Estimates for ideal, clean interfaces

Pm-3n Nb3Pt(110) on R-3c NdAlO3(10-14) was studied in ML-r2SCAN+rVV10 (remark: this method failed a lab check: work of separation), where its W_sep equals 2.5 J m-2.

Within ML-r2SCAN+rVV10, Pm-3m NbRh3(100) on Pm-3m LaCd(100) is found to have a W_sep of 4.11 J m-2.

Within ML-r2SCAN+rVV10, R-3c NdAlO3(11-20) on top of P4_2/mnm FeGa3(101) is found to have a W_sep of 1.19 J m-2.

Within ML-r2SCAN+rVV10, Pm-3m HoTl(100) on top of Cmcm La3TaO7(100) (remark: this method failed a lab check: work of separation) is found to have a W_sep of 1.95 J m-2.

P6_3/mmc Pt2Si3(0001) on top of Fm-3m BaSe(100) was studied in ML-r2SCAN+rVV10 (remark: this method failed a lab check: work of separation), where its W_sep equals 1.05 J m-2.

Within ML-r2SCAN+rVV10, Fm-3m Co2MnSi(110) on I-42d CuInS2(110) (remark: this method failed a lab check: work of separation) is found to have a W_sep of 1.78 J m-2.

C2/m CuAl(001) on top of P-62m SrP(10-10) was studied in ML-r2SCAN+rVV10 (remark: this method failed a lab check: work of separation), where its W_sep equals 1.72 J m-2.

CuPd(110) on thortveitite-type Y2Si2O7(111) was studied in ML-r2SCAN+rVV10 (remark: this method failed a lab check: a work of adhesion's change between two substrates), where its W_sep equals 0.9 J m-2.